Estimated by a model fitted to DFT

crystal & functional & remark & work of separation [J/m²] \\
\hline
P6/mmm ThIr5(10-10) on I4/mcm Ta2Si(112) & ML-r2SCAN+rVV10 & - & 6.22 \\
V (100) [Im3̄m]/TiAl (110) [P4/mmm] interface & ML-r2SCAN+rVV10 & - & 3.68 \\
I4/mcm BaTe2(101) on R-3m RbTmS2(0001) & ML-r2SCAN+rVV10 & - & 0.41 \\
Pd (001)/B-terminated aluminium diboride-structured YB₂ (0001) interface & ML-r2SCAN+rVV10 & this method has passed no lab check, and failed one on pairs that react & 5.12 \\
Nb (110) [Im3̄m]/PtO₂ (010) [Pnnm] interface & ML-r2SCAN+rVV10 & this method failed a lab check: work of separation & 5.46 \\
ZrTe₃ (001) [P2₁/m]/CuInS₂ (101) [I4̄2d] interface & ML-r2SCAN+rVV10 & this method failed a lab check: work of separation & 0.32 \\
F-43m BAs(111)A on Fd-3m C(111) & ML-r2SCAN+rVV10 & - & 5.11 \\
TiAl (110) [P4/mmm]/PbTe (100) [Fm3̄m] interface & ML-r2SCAN+rVV10 & this method failed a lab check: work of separation & 1.44 \\
Pm-3n V3Ge(111) on P-6m2 WC(11-20) & ML-r2SCAN+rVV10 & - & 5.09 \\
KYS₂ (101̄4) [R3̄m]/Ba₂CaWO₆ (110) [I4/m] interface & ML-r2SCAN+rVV10 & - & 1.27 \\
CuAl₂ (110) [I4/mcm]/VNi₃ (001) [I4/mmm] interface & ML-r2SCAN+rVV10 & - & 4.29 \\
Fm-3m ScS(100) on R-3c GaF3(10-14) & ML-r2SCAN+rVV10 & this method failed a lab check: work of separation & 1.73 \\